crystal & space group & system & method & remark & result \\
\hline
bilayer NbPo2Br2 & - & - & ML-r²SCAN+rVV10 & this method failed a lab check & ideal work of separation 0.25 J/m^2 \\
GaS₃Si₁₂Ti₈ & R3̄m & - & ML-DFT-r2SCAN & - & bulk modulus B 130 GPa \\
Rb₂HgO₂(001)/TlErS₂(0001) junction & - & - & ML-r²SCAN+rVV10 & this method failed a lab check & work of separation W_sep 0.3 J/m^2 \\
Ca3Cu2Ga3 & Cmcm & Ga and Ca on each other's sites, charge: 0 & ML-DFT-r2SCAN & - & site-exchange energy for two neighboring atoms 1.9 eV \\
Ga₄MnSe₃ & I4/mmm & - & ML-r²SCAN+rVV10 & - & predicted electronic band gap 0.0 eV \\
(001)-oriented Cu₇PbRh₄ surface & P4/nmm & - & ML-RPBE & - & C adsorption energy (RPBE) 3.9 eV \\
Pd2GaAl3 & Pcca & (111) surface & ML-DFT-r2SCAN & - & work function 4.3 eV \\
GdIn₃S₆ & P2₁/m & - & ML-DFT-HSE06 & - & ion-clamped dielectric constant 7.2 \\
CdCuO₆SrU & P6₂22 & - & ML-DFT-HSE06 & - & ion-clamped dielectric constant 4.1 \\
Ta2O5 & C2/c & Fe on Ta's site & ML-DFT-HSE06 & further charges may be stable & (+1/0) charge transition level above the VBM 0.5 eV \\
FeNb₅Ta₂ & Pbam & - & ML-DFT-r2SCAN & - & plasma frequency 4.7 eV \\
Ba₃O₂₆Si₄Ta₆ & P6̄2m & evaluated at temperature T = 300 K & ML-DFT-r2SCAN & - & monoisotopic lattice thermal conductivity 3.2 W/m-K \\
(101̄0)-oriented S₁₁SrTa₄ surface & P6₃22 & from the bulk band edges & ML-DFT-r2SCAN & - & ionization potential 6.0 eV \\
CoSn4 & Ccce & (010) surface & ML-RPBE & - & N adsorption energy (RPBE) 1.4 eV \\
(001)-oriented C₃₄H₂₀ surface & C2 & - & ML-r²SCAN+rVV10 & - & ionization potential 4.5 eV \\
Be₃P₄Zn₃ & Pm & Li atom occupying a Be lattice site & ML-r²SCAN+rVV10 with HSE06 band edges & further charges may be stable & acceptor ionization energy (0/-1) 0.0 eV \\
AlCu₂Pd₆ & Fmmm & - & ML-DFT-HSE06 & - & predicted electronic band gap 0.0 eV \\
a-La₀.₅₃Si₀.₃₁Ti₀.₁₆O₁.₇₃₅ & - & - & ML-DFT-r2SCAN & a learned potential made the glass & per-atom formation energy -3.4 eV per atom \\
amorphous S92Si8 oxide & - & - & ML-r²SCAN with HSE06's shift & a learned potential made the glass; this method failed a lab check & predicted optical band gap (Tauc) 6.3 eV \\
Cr(110) on a Nb₂C(011̄2) substrate & - & - & ML-r²SCAN+rVV10 & this method failed a lab check & work of separation W_sep 3.6 J/m^2 \\
(115)-oriented AuRh₂Ti₃ surface & P4/mmm & - & an ML model of the study of adsorption in HSE06+D4 (starting from r²SCAN+rVV10's structures) & - & energy of adsorption of CO from the D4-corrected HSE06 hybrid functional -2.5 eV \\
a-Al₀.₄₁Hf₀.₃₅Si₀.₂₄OxNy (N/(N+O) = 0.45) & - & - & ML-r²SCAN with HSE06's shift & a learned potential made the glass; this method failed a lab check & predicted optical band gap (Tauc) 4.0 eV \\
a-In₀.₆₂Ta₀.₂₁La₀.₁₇O₁.₇₁ & - & - & ML-r²SCAN+rVV10 & a learned potential made the glass & Young's modulus of elasticity 97 GPa \\
a-Ag₄₇Se₃₉Te₁₄ & - & - & ML-DFT-r2SCAN & a learned potential made the glass & ε(0) 23 \\
CsNdHgO3 & Pm & - & ML-r²SCAN+rVV10 & 4f levels left out & predicted electronic band gap 2.8 eV \\
La2Si2O7 & P21/m & - & ML-DFT-r2SCAN & without LO-TO splitting & highest Γ-point phonon frequency 1037 1/cm \\
KO₂Sc & Pna2₁ & - & ML-DFT-HSE06 & - & predicted electronic band gap 5.3 eV \\
(101)-oriented Nb₅Ru₆Ti surface & Immm & - & ML-DFT-r2SCAN & - & work function 4.0 eV \\
CuLa₇S₁₇SnTi₃ & Pnma & - & ML-DFT-r2SCAN & - & CBM effective mass 3 m₀ \\
CaMnP2O7 & Cm & - & ML-r²SCAN+U & - & bulk modulus B 86 GPa \\
AlBa₄Ga₄ & P4₂/n & - & ML-r²SCAN, from the Fermi surface & - & average unscreened plasma frequency 1.8 eV \\
Mo₂Ru₅Zn₃ & Cmcm & - & ML-DFT-r2SCAN & - & bulk modulus B 237 GPa \\